Properties predicted by machine learning for real and hypothetical materials.

When Y5Ga2Pt5Rh3Au5 in Pmmm, No. 47 is calculated with ML-DFT (r2SCAN), the ρλ is 23.5 ×10⁻¹⁶ Ω m². When La2NiRh4Sn3 in P-4m2, No. 115 is calculated with ML-DFT (r2SCAN), the ρλ is 23.0 ×10⁻¹⁶ Ω m². When La2Pd4Al5 in Fmmm, No. 69 is calculated with ML-DFT (r2SCAN), the ρλ is 20.9 ×10⁻¹⁶ Ω m². We ran ML-DFT (r2SCAN) on LuTa3Cr5C7 in Amm2, No. 38 and found that its ρλ is 36.7 ×10⁻¹⁶ Ω m². We ran ML-DFT (r2SCAN) on ScPd2Bi in P4/mmm, No. 123 and found that its ρλ is 16.1 ×10⁻¹⁶ Ω m². We ran ML-DFT (r2SCAN) on Ni3Pd2Si5 in P21/c, No. 14 and found that its ρλ is 19.9 ×10⁻¹⁶ Ω m². When Sc2TmTi in P4/mmm, No. 123 is calculated with ML-DFT (r2SCAN), the ρλ is 22.2 ×10⁻¹⁶ Ω m². We ran ML-DFT (r2SCAN) on Hf6Mg2Ni4Ir3Rh in R-3m, No. 166 and found that its ρλ is 20.8 ×10⁻¹⁶ Ω m². When PtBi2 in Imm2, No. 44 is calculated with ML-r²SCAN+rVV10, the ρλ is 28.3 ×10⁻¹⁶ Ω m². We ran ML-DFT (r2SCAN) on Mn2AlCu2PdAu2 in Cmc21 and found that its ρλ is 14.6 ×10⁻¹⁶ Ω m². When Y6RhAg5 in Cmmm, No. 65 is calculated with ML-DFT (r2SCAN), the ρλ is 14.4 ×10⁻¹⁶ Ω m². When Dy2AsPtPb3S3 in I-4, No. 82 is calculated with ML-DFT (r2SCAN), the ρλ is 40.9 ×10⁻¹⁶ Ω m².